Estimated by a model fitted to DFT

formula; theory; remark; W_sep [J/m²]
Na(110) on Si-ended Mo5Si3(110) (W5Si3 structure); surrogate r2SCAN+rVV10; this method has passed no lab check, and failed one on pairs that react; 1.31
tetragonal TiAl3(001) on a cubic PtSn2(111) substrate; surrogate r2SCAN+rVV10; -; 2.07